According to ML-r2SCAN meta-GGA, monoclinic Hf(C2O4)(OH)2 (C2/c) (at T = 300 K) has a lattice thermal conductivity without isotope scattering of 3.8 W m⁻¹ K⁻¹.

At the ML-r2SCAN meta-GGA level, Ti3B2Pb3O12 (P1) (at 300 K) shows a lattice thermal conductivity without isotope scattering of 1.39 W m⁻¹ K⁻¹.

At the ML-r2SCAN meta-GGA level, CdZn2Se3 (Cc) shows an isotope-pure κ_ph at room temperature, averaged over directions (BTE, r2SCAN) of 6.4 W m⁻¹ K⁻¹.

At the ML-r2SCAN meta-GGA level, ScGaO3 (P63cm) (at 300 K) shows a lattice thermal conductivity without isotope scattering of 12.8 W m⁻¹ K⁻¹.

At the ML-r2SCAN+rVV10 level, rhombohedral SrMg7I16 (R32) (at T = 300 K) shows a lattice thermal conductivity without isotope scattering of 0.54 W m⁻¹ K⁻¹.

At the ML-r2SCAN+rVV10 level, monoclinic MnSbSe2Br (C2/m) (at T = 300 K) shows a lattice thermal conductivity without isotope scattering of 1.25 W m⁻¹ K⁻¹.

At the ML-r2SCAN meta-GGA level, tetragonal GeSi7C8 (P-4m2) shows an isotope-pure κ_ph at room temperature, averaged over directions (BTE, r2SCAN) of 281 W m⁻¹ K⁻¹.

At the ML-r2SCAN+rVV10 level, CaI2 (Pbca) (at 300 K) shows a lattice thermal conductivity without isotope scattering of 0.76 W m⁻¹ K⁻¹.

According to ML-r2SCAN meta-GGA, monoclinic HfBi2Te2SeO15 (P21/c) (at T = 300 K) has a lattice thermal conductivity without isotope scattering of 2.15 W m⁻¹ K⁻¹.

According to ML-r2SCAN+rVV10, cubic TmIn3Te6RhAu (F-43m) (at T = 300 K) has a lattice thermal conductivity without isotope scattering of 0.48 W m⁻¹ K⁻¹.

At the ML-r2SCAN+U level, MnZrO3 (Pnma) (at 300 K) shows a lattice thermal conductivity without isotope scattering of 3.05 W m⁻¹ K⁻¹.

According to ML-r2SCAN meta-GGA, monoclinic MgW2TeO9 (P21) (at T = 300 K) has a lattice thermal conductivity without isotope scattering of 2.07 W m⁻¹ K⁻¹.

At the ML-r2SCAN+U level, monoclinic Ba15Cu8SnO24 (C2) (at T = 300 K) shows a lattice thermal conductivity without isotope scattering of 2.04 W m⁻¹ K⁻¹.

According to ML-r2SCAN+rVV10, orthorhombic Fr2AuAs (Cmcm) (at T = 300 K) has a lattice thermal conductivity without isotope scattering of 0.54 W m⁻¹ K⁻¹.

At the ML-r2SCAN meta-GGA level, rhombohedral Li4SrSb2 (R-3m) (at T = 300 K) shows a lattice thermal conductivity without isotope scattering of 3.5 W m⁻¹ K⁻¹.

At the ML-r2SCAN meta-GGA level, orthorhombic Gd3NbO7 (C2221) shows an isotope-pure κ_ph at room temperature, averaged over directions (BTE, r2SCAN) of 2.18 W m⁻¹ K⁻¹.

According to ML-r2SCAN+U, MgAuF6 (R-3) (at 300 K) has a lattice thermal conductivity without isotope scattering of 6.4 W m⁻¹ K⁻¹.

At the ML-r2SCAN+rVV10 level, monoclinic Ce2Ag4TeS8 (P21) shows an isotope-pure κ_ph at room temperature, averaged over directions (BTE, r2SCAN) of 0.60 W m⁻¹ K⁻¹.

According to ML-r2SCAN meta-GGA, orthorhombic BaH2P2O6·2H2O (C2221) has an isotope-pure κ_ph at room temperature, averaged over directions (BTE, r2SCAN) of 1.11 W m⁻¹ K⁻¹.

According to ML-r2SCAN meta-GGA, CaGeS2 (Pmc21) (at 300 K) has a lattice thermal conductivity without isotope scattering of 2.50 W m⁻¹ K⁻¹.

According to ML-r2SCAN+rVV10, trigonal Li2ReBi3Cl15 (P-31m) (at T = 300 K) has a lattice thermal conductivity without isotope scattering of 0.76 W m⁻¹ K⁻¹.

At the ML-r2SCAN meta-GGA level, Fe2SBr2 (C2/m) (at 300 K) shows a lattice thermal conductivity without isotope scattering of 2.06 W m⁻¹ K⁻¹.

According to ML-r2SCAN meta-GGA, tetragonal Ag2MgSnTe4 (I-4) has an isotope-pure κ_ph at room temperature, averaged over directions (BTE, r2SCAN) of 1.22 W m⁻¹ K⁻¹.

At the ML-r2SCAN meta-GGA level, tetragonal LiY(SeO4)2 (I-4) shows an isotope-pure κ_ph at room temperature, averaged over directions (BTE, r2SCAN) of 4.0 W m⁻¹ K⁻¹.